Machine-learning estimates for real and hypothetical materials.

With ML-r²SCAN, we obtain for Ca3Ir2In4 (space group P-6) a Young's modulus E of 68 GPa.

Calculations on erbium magnesium germanide (Er2MgGe2) (space group P4/mbm) with ML-r²SCAN yield a Young's modulus E of 153 GPa.

With ML-r²SCAN, we obtain for calcium niobium oxide (Ca3Nb2O7) (space group Cmcm) a Young's modulus E of 186 GPa.

With ML-r²SCAN+rVV10, we obtain for zinc copper nickel sulfide (ZnCu4Ni3S8) (space group Pmmn) a Young's modulus E of 72 GPa.